Properties predicted by machine learning for real and hypothetical materials (not first-principles results)

compound & space group & theory & remark & net magnetic moment μ [μ_B/atom] \\
\hline
cubic CaMo₂H₇ & Fd-3m & ML-r2SCAN & - & 0.003 \\
rhombohedral La₃Rh₄ & R-3 & ML-r2SCAN & - & 0.000 \\
trigonal Rb₂TiAl₂P₄ & P3m1 & ML-r2SCAN+rVV10 & - & 0.000 \\
rhombohedral Hf₂Ti₄Al₆Si & R-3m & ML-r2SCAN & - & 0.000 \\
rhombohedral zirconium nitride chloride (ZrNCl) & R-3m & ML-r2SCAN+rVV10 & - & 0.000 \\
orthorhombic LaFe₅Si₃ & Cmcm & ML-r2SCAN & - & 1.214 \\
Ba3Al2 & P43212 & ML-r2SCAN & - & 0.019 \\
rhombohedral RbCr₃Cl₈ & R-3m & ML-r2SCAN+U+rVV10 & - & 0.944 \\
MgNi3Se4 & P-6m2 & ML-r2SCAN & - & 0.000 \\
rhombohedral ordered Rb₀.₅Na₀.₂₅Li₀.₂₅Br & R-3c & ML-r2SCAN+rVV10 & - & 0.000 \\
rhombohedral LiSb₄Te₂ & R-3m & ML-vdW-DF-cx & - & 0.000 \\
PrSc7Hf8N16 & C2/m & ML-r2SCAN & 4f moments left out & 0.000 \\